| Crystal | Symmetry | System | Method | Remark | Result |
|---|---|---|---|---|---|
| AgNi(GeO₃)₂ | C2/c | - | ML-r2SCAN+U | - | bulk modulus 113 GPa |
| amorphous Al54Mg32Si7La7 oxide | - | - | ML-r2SCAN | a learned potential made the glass | formation energy -3.09 eV/atom |
| 56.6ZrO₂·20.5Al₂O₃·22.9ZnO glass | - | - | ML-r2SCAN+rVV10 | a learned potential made the glass | formation energy -3.22 eV/atom |
| TiSn3O8 | Immm | Nb on Ti's site | ML-HSE06 | further charges may be stable | transition level above valence band (+1/0) 2.88 eV |
| CsPrSe₂ | R3̄m | - | ML-r2SCAN+rVV10 | - | mean electron effective mass 0.49 electron masses |
| V₂O₅(001) covered by Ta₂Si(101) | - | - | ML-r2SCAN+rVV10 with HSE06 band edges | this method failed a lab check | electron barrier 0.26 eV |
| Ba6Au5Sb | Immm | - | ML-r2SCAN | - | predicted band gap 0.00 eV |
| Ta₂Rh₂GaSb | Imm2 | - | ML-r2SCAN | - | static dielectric constant 26.3 |
| Pd impurity in Au at T = 650 K | - | - | ML-r2SCAN | - | free energy of segregation to grain boundaries -0.06 eV |
| Li₂CaZr₈Sn₂As₁₀ (314) surface | I4/mmm | - | ML-RPBE | - | adsorption energy of H by RPBE -0.19 eV |
| KZnF₃(100) covered by hexagonal La(0001) | - | - | ML-r2SCAN+rVV10 with HSE06 band edges | this method failed a lab check | electron barrier 0.86 eV |
| 66.7SiO₂·33.3P₂O₅ glass | - | - | ML-r2SCAN+rVV10 | a learned potential made the glass | Young's modulus 58 GPa |
| La₃Ti₆Sn₅ | Immm | - | ML-r2SCAN | - | shear modulus 45.8 GPa |
| Mn₂Ga₈Ge₃ (100) surface | I4/mmm | - | ML-r2SCAN | - | surface energy 0.70 J/m² |
| InAs/InGaAs (In content 62.5%) interface grown on InP(110) | - | - | ML-HSE06+SOC | this method failed a lab check | hole barrier from the first layer into the second 0.15 eV |
| non-crystalline Ca₅₂Ta₄₈ | - | - | ML-r2SCAN | a learned potential made the glass | density 5.92 g/cm³ |
| Cu₃In (101̄0) surface | P6₃/mmc | - | ML-r2SCAN | - | work function 4.43 eV |
| Y₁₄Al₃Co₁₄Si₁₄C₈ | P3̄m1 | - | ML-r2SCAN | - | shear modulus 87 GPa |
| B2AsP | P-4m2 | - | ML-r2SCAN, quasi-harmonic to first order | - | mean linear thermal expansion at 300 K by r2SCAN 3.6 10⁻⁶/K |
| a-Ti₀.₆Ga₀.₄O₁.₈ on top of SiGe₃ | - | - | ML-r2SCAN with hybrid band edges | a learned potential made the glass; this method failed a lab check | electron barrier 0.99 eV |
| 64.9SiO₂·20.3Ta₂O₅·14.9Sc₂O₃ glass | - | - | ML-r2SCAN | a learned potential made the glass | predicted gap with tail states 3.98 eV |
| SrPdCr₂O₈ | P3̄ | O_Pd + Pd_O antisite pair, charge: 0 | ML-r2SCAN | - | energy to exchange two nearby atoms 5.27 eV |
| Zr₂NbTe₄ | C2/m | - | ML-r2SCAN+rVV10 | without LO-TO splitting | highest zone-center phonon frequency 224 cm⁻¹ |
| CaSr₂PuO₆ | C222 | - | ML-HSE06 | - | predicted band gap 2.73 eV |
| Cu₆TiSi₂S₉ (121) surface | Imm2 | - | ML-r2SCAN+rVV10 | - | ionization potential 5.45 eV |
| Zn3Cd3Te2S6O6 | C2/c | - | ML-HSE06 | - | electronic permittivity 5.07 |
| YMgNi2Ge2 | P-3m1 | - | ML-r2SCAN | without LO-TO splitting | highest zone-center phonon frequency 297 cm⁻¹ |
| K₂Mg₃Cd₄I₂Cl₁₄ | Pba2 | - | ML-r2SCAN+rVV10 | - | mean electron effective mass 0.42 electron masses |
| Ta₂ReTc | Fm3̄m | - | ML-r2SCAN | - | predicted band gap 0.00 eV |
| In₀.₁₈₇₅Ga₀.₈₁₂₅As₀.₁₈₇₅P₀.₈₁₂₅/AlP interface grown on GaAs(001) | - | - | ML-HSE06+SOC | this method failed a lab check | hole barrier from the first layer into the second 0.60 eV |
| InGaAs (In content 50%)/CdS interface grown on Ge(001) | - | - | ML-HSE06+SOC | this method failed a lab check | electron barrier from the first layer into the second -0.18 eV |
| zinc germanium nitride (ZnGeN₂) | Pna2₁ | fluorine at an interstitial site (Fᵢ) | an ML model of the study of a defect (r2SCAN, against HSE06's band edges) | further charges may be stable | defect's formation energy in mid-gap, under the growth that favours it 4.48 eV |